Learned estimates of DFT results for known or invented materials:

formula; space group; case; method; remark; result
Zn₀.₁₂₅Mg₀.₈₇₅S₀.₆₈₇₅Te₀.₃₁₂₅/Al₀.₁₂₅Ga₀.₈₇₅As₀.₁₈₇₅Sb₀.₈₁₂₅ heterostructure (substrate: In₀.₈₇₅Al₀.₁₂₅As(110)); -; -; ML-HSE06 + spin-orbit coupling; this method failed a lab check; valence band offset ΔE_v (positive if lower in the second layer) -1.6 eV
PtSn₂ on an AlGaAs₂(110) substrate; -; -; ML-r2SCAN with HSE06 band edges; this method failed a lab check; Schottky barrier to the conduction band 1.0 eV
amorphous Hf85Ta9Zr6 oxide; -; -; ML-r2SCAN+rVV10; a learned potential made the glass; elastic modulus (E) 147 GPa
Ga5Ge5C8; R3; -; ML-r2SCAN; -; K_0 152 GPa
Mg(0001) bonded to rutile-structured TiO₂(100); -; -; ML-r2SCAN+rVV10 with HSE06 band edges; -; Schottky barrier to the conduction band 0.3 eV
trigonal MgRu₂Ge₂ (magnesium ruthenium germanide); P3̄m1; -; ML-r2SCAN; -; formation energy from the elements -0.2 eV atom⁻¹
orthorhombic GeHg₂O₄; Fddd; point defect Hᵢ; ML-r2SCAN+rVV10 with HSE06 band edges; further charges may be stable; (1+/0) defect level above the top of the valence band 2.3 eV
orthorhombic Na₂BeTiO₄ (sodium beryllium titanium oxide); C222₁; -; ML-r2SCAN; -; estimated energy gap 4.8 eV
monoclinic HfO₂(101̄)/trigonal Mg₃Nb₆O₁₁(101̄0), lattice match 2; -; -; ML-r2SCAN+rVV10; this method failed a lab check; work of separation 2.5 J/m2
amorphous Ta41Sn10Ag3In46; -; -; ML-r2SCAN+rVV10; a learned potential made the glass; elastic modulus (E) 80 GPa
RbSrTaS4; P21/m; -; ML-HSE06; -; estimated energy gap 3.5 eV
a-SrSiOx (Sr:Si = 79:21); -; -; ML-r2SCAN+rVV10; a learned potential made the glass; elastic modulus (E) 58 GPa
KBaAuC6; P-3m1; (0001) surface; ML-r2SCAN+rVV10; -; surface energy per unit area 0.3 J/m2
triclinic YCuMg₂O₈ (yttrium copper magnesium oxide); P1̄; -; ML-HSE06; -; electronic contribution to the dielectric constant 4.1
hexagonal C; P6₃/mmc; single chromium impurity atom; ML-r2SCAN+rVV10; -; heat of solution with respect to the pure elemental solute 5.0 eV
trigonal Au₃Ga₅In₂Ir₂Mg₃; P3; -; ML-r2SCAN; -; K_0 102 GPa